At the ML-r2SCAN level, RhPdCu<sub>2</sub> (P4/mmm, no. 123) shows a VLT (10 nm film) of 22.6 %.
At the ML-r2SCAN level, Sr2Hf5Al3Ga2Au4 (P-6m2) shows a VLT (10 nm film) of 25.6 %.
According to ML-r2SCAN, Zr<sub>3</sub>RhIr<sub>2</sub>Ga<sub>3</sub> (P-62m, no. 189) has a VLT (10 nm film) of 18.6 %.
According to ML-r2SCAN, RuNiAl (F-43m, no. 216) has a VLT (10 nm film) of 20.1 %.
At the ML-r2SCAN level, Zr<sub>2</sub>Ni<sub>6</sub>C (P4/mmm, no. 123) shows a VLT (10 nm film) of 17.8 %.
At the ML-r2SCAN level, B2Ga (I4/mmm) shows a VLT (10 nm film) of 34.0 %.
According to ML-r2SCAN, MgCoPdIr (P4mm) has a VLT (10 nm film) of 20.1 %.
According to ML-r2SCAN, O₈PdPtSb₂ (P3m1, No. 156) has a VLT (10 nm film) of 77.5 %.
According to ML-r2SCAN, PtRhO3 (Cmmm) has a VLT (10 nm film) of 46.4 %.
According to ML-r2SCAN, LaMg<sub>4</sub>Zn<sub>8</sub> (I4/mmm, no. 139) has a VLT (10 nm film) of 13.7 %.
According to ML-r2SCAN, ZnIn<sub>4</sub>Pt<sub>4</sub>Rh<sub>6</sub> (P-1, no. 2) has a VLT (10 nm film) of 22.5 %.
At the ML-r2SCAN level, LuAg<sub>2</sub> (I4/mmm, no. 139) shows a VLT (10 nm film) of 27.7 %.
According to ML-r2SCAN, Mg<sub>2</sub>IrAg (Fm-3m, no. 225) has a VLT (10 nm film) of 33.2 %.
According to ML-r2SCAN, V4WMo3 (Pmmm) has a VLT (10 nm film) of 16.0 %.
According to ML-r2SCAN, Ba<sub>3</sub>Ru<sub>3</sub>Ge<sub>2</sub>Si (P-62m, no. 189) has a VLT (10 nm film) of 33.7 %.
According to ML-r2SCAN, dicobalt silicide (Fm-3m, no. 225) has a VLT (10 nm film) of 29.8 %.
At the ML-r2SCAN level, La<sub>2</sub>Rh<sub>4</sub>PdAs<sub>3</sub> (P-4m2, no. 115) shows a VLT (10 nm film) of 26.7 %.
According to ML-r2SCAN, ZrTiAl<sub>4</sub>Ni<sub>8</sub>Ag<sub>2</sub> (P4/mmm, no. 123) has a VLT (10 nm film) of 25.1 %.
At the ML-r2SCAN+rVV10 level, Sn<sub>3</sub>Sb<sub>2</sub>Se<sub>3</sub> (Pm-3m, no. 221) shows a VLT (10 nm film) of 12.2 %.
At the ML-r2SCAN level, Ba<sub>2</sub>LaSn<sub>3</sub>Pt<sub>2</sub> (Pmmn, no. 59) shows a VLT (10 nm film) of 33.8 %.
At the ML-r2SCAN level, Ho<sub>4</sub>Rh<sub>3</sub>Pd (P4/mmm, no. 123) shows a VLT (10 nm film) of 45.7 %.
According to ML-r2SCAN, Ti<sub>3</sub>TaO<sub>4</sub> (R-3m, no. 166) has a VLT (10 nm film) of 30.1 %.
According to ML-r2SCAN, BaCaGa (C2/m, no. 12) has a VLT (10 nm film) of 42.2 %.
According to ML-r2SCAN, TiTaY<sub>4</sub> (C2/m, no. 12) has a VLT (10 nm film) of 25.0 %.
According to ML-r2SCAN, BaMgRh (P-62m, no. 189) has a VLT (10 nm film) of 27.1 %.
At the ML-r2SCAN level, Mn₈Co₃NiBPt₃ (P4/mmm, #123) shows a VLT (10 nm film) of 21.8 %.
According to ML-r2SCAN, Rh<sub>3</sub>IrGa<sub>4</sub> (P2/m, no. 10) has a VLT (10 nm film) of 29.0 %.
According to ML-r2SCAN, Pr<sub>2</sub>RuCd<sub>4</sub> (P4/nmm, no. 129) has a VLT (10 nm film) of 19.2 %.
At the ML-r2SCAN level, FeIr<sub>2</sub>PtRh (P-1, no. 2) shows a VLT (10 nm film) of 10.4 %.
At the ML-r2SCAN+rVV10 level, NiAg<sub>3</sub>Bi<sub>8</sub> (R-3, no. 148) shows a VLT (10 nm film) of 18.1 %.
According to ML-r2SCAN, C14 Laves phase GdOs<sub>2</sub> has a VLT (10 nm film) of 15.3 %.
At the ML-r2SCAN level, Ba<sub>2</sub>Ca<sub>4</sub>Rh (I4/mmm, no. 139) shows a VLT (10 nm film) of 48.3 %.